These calculated values have been blurred a little, so none is exact

Vacancy-assisted O on Si sites (with V_Si), q = 0 in SiC (4H, unpaired electrons: 2) was studied in approximate HSE06 (remark: In r2SCAN the search met a form with two or more host atoms on other elements' sites, 5.6 eV under the path's top; The r2SCAN search in 96 sites also met a path whose top is at only about 6.6 eV; If the spin changes on the way, to 0 unpaired electrons, the barrier in r2SCAN could be as low as 5.44 eV; If the spin changes on the way, to 0 unpaired electrons, the barrier in HSE06 could be as low as 5.82 eV, or lower if opposite spins part; In r2SCAN, in the smaller cell, this record's own spin lies at only 6.23 eV at the highest saddle of the path with 0 unpaired electrons), where its long-range migration barrier (within the (0 0 1) plane) equals 7.74 eV.
Within approximate r2SCAN, Cl on O moving with a neighbouring V_O carrying total charge +3 in α-Al2O3 is found to have a diffusion barrier (in all three dimensions) of 2.68 eV.
The -2 state of Mg_Ca bound to a nearest-neighbour Ca vacancy in CaF2 (space group Fm-3m) (fluorite-type) was studied in approximate HSE06, where its migration enthalpy (in all three dimensions) equals 1.94 eV.
As(N) diffusing via V(N) in the +1 charge state in GaN (wurtzite) was studied in approximate HSE06, where its rate-limiting migration barrier (in all three dimensions) equals 4.28 eV.
Within approximate r2SCAN, Fe migration by the interstitial mechanism in GaAs (space group F-43m) (zinc-blende, charge +1, unpaired electrons: 3) (remark: The search reached its limit of time before it had tried every likely hop, so a lower path is likelier than usual) is found to have a kinetic barrier to long-range diffusion (in all three dimensions) of 0.53 eV.
Within approximate r2SCAN meta-GGA, vanadium diffusing interstitially in rutile TiO2 (space group P42/mnm, #136) (q = +5) (remark: In r2SCAN a form with the displaced host atom further from the guest, or the host further rearranged, lies up to 0.3 eV below the lowest compact form) is found to have a migration barrier height along [0 0 1] of 0.6 eV.
Within approximate HSE06, the +1 state of Na interstitial in SiGe, ordered as zinc blende (the real alloy is random) is found to have an energy barrier for diffusion (excluding formation) (in all three dimensions) of 1.46 eV.
Hf(i) in the +2 charge state in zircon, ZrSiO4 was studied in approximate HSE06 (remark: In r2SCAN a form with the displaced host atom further from the guest, or the host further rearranged, lies up to 0.1 eV below the lowest compact form), where its long-range migration barrier (along [0 0 1]) equals 0.26 eV.